# Output of a DFT surrogate for possibly hypothetical materials

## W (111)–1L-PtTe₂ interface
ML-r2SCAN+rVV10 with HSE06 band edges results
remark: this method failed a lab check
electron Schottky barrier: 1.22 eV

## gold gallium oxide (AuGaO₂) (P1̄, triclinic), at 300 K
ML-r2SCAN meta-GGA results
isotope-pure lattice thermal conductivity (LTC): 15.8 W/m-K

## lanthanum titanium silicide (LaTiSi) (I4/mmm, tetragonal), neutral La vacancy defect (v_{La}), La-rich
ML-r2SCAN meta-GGA results
defect formation energy: 3.32 eV

## hexagonal AlN (101̄0) covered by trigonal HfS₂ (0001)
ML-r2SCAN+rVV10 with HSE06 band edges results
valence-band offset (HfS₂ minus AlN): 0.06 eV

## K₃Sc₁₀Ta₃SiS₁₄ (P3m1, trigonal)
ML-r2SCAN meta-GGA results
formation energy: -1.79 eV/atom

## Re-Fe-Ni compound ReFeNi₂ (P4/mmm, tetragonal)
ML-r2SCAN meta-GGA results
predicted band gap Eg: 0.00 eV

## UB₆O₁₂ (P1̄, triclinic)
ML-HSE06 hybrid DFT results
predicted band gap Eg: 4.15 eV

## Ca2FePdH6 (P-3m1)
ML-r2SCAN meta-GGA results
bulk elastic modulus: 68 GPa

## LaRh3 on ZnTe(110)
ML-r2SCAN meta-GGA results
interface energy per unit area: -0.40 J m-2

## Ba₃SbN (P6₃/mmc, hexagonal), Y atom occupying a Ba lattice site (Y_{Ba})
ML-HSE06 hybrid DFT results
remark: further charges may be stable
(+1/0) defect level above the top of the valence band: 1.42 eV

## Pd4CdSe5 (I-4m2)
ML-HSE06 hybrid DFT results
predicted band gap Eg: 0.22 eV

## potassium lithium protactinium telluride (K₂Li₂PaTe₄) (C2/m, monoclinic)
ML-HSE06 hybrid DFT results
predicted band gap Eg: 2.10 eV

## face-centered cubic Pt (100)/tetragonal MnF₂ (100) interface
ML-r2SCAN+rVV10 with HSE06 band edges results
remark: this method failed a lab check
electron Schottky barrier: 3.16 eV

## C₁₄H₁₆N₂TePd (P1̄, triclinic)
ML-r2SCAN+rVV10 results
electron band mass: 5.0 m0

## In0.5625Ga0.4375Sb/Al0.3125Ga0.6875Sb on GaSb(001)
ML-HSE06 with spin–orbit coupling results
remark: this method failed a lab check
valence-band offset (In₀.₅₆₂₅Ga₀.₄₃₇₅Sb minus Al₀.₃₁₂₅Ga₀.₆₈₇₅Sb): 0.32 eV

## a-Si₀.₈Ti₀.₂O₂/Si interface
ML-r2SCAN with hybrid band edges results
remark: a learned potential made the glass; this method failed a lab check
conduction-edge offset (Si₀.₈Ti₀.₂O₂ relative to Si): 1.71 eV

## Ir-Ni-Be compound Ir₆Ni₈Be₁₅ (Fm3̄m, cubic), (310) surface
ML-RPBE results
N adsorption energy (RPBE): -0.86 eV

## Sr2PdSe (R-3m), Ga on Se's site
ML-r2SCAN with HSE06 band edges results
remark: further charges may be stable
(+1/0) defect level above the top of the valence band: 0.35 eV

## GeO₂ (Pbcn, orthorhombic), F atom occupying an O lattice site (F_{O})
ML-HSE06 hybrid DFT results
remark: further charges may be stable
(+1/0) defect level above the top of the valence band: 3.99 eV

## TiS₂–1L-SnSe₂ interface
ML-r2SCAN+rVV10 results
energy per unit area to separate the interface into unrelaxed slabs: 0.24 J m-2

## orthorhombic YGe₃ (021)/B3 BeTe (110) interface
ML-r2SCAN+rVV10 with HSE06 band edges results
remark: this method failed a lab check
electron Schottky barrier: 1.47 eV

## rhombohedral RbSmO₂ (0001)/hexagonal Ti₂AlC (0001)
ML-r2SCAN+rVV10 results
remark: this method failed a lab check
work of separation per unit area: 0.33 J m-2

## amorphous Co70Nb26Y4 oxide
ML-r2SCAN+rVV10 results
remark: a learned potential made the glass
mass density: 5.22 g cm⁻³

## Be₆SiO₈ (Fm3̄m, cubic)
ML-r2SCAN meta-GGA results
Tr(κL)/3 of the isotopically pure material at 300 K (BTE, r2SCAN functional): 59 W/m-K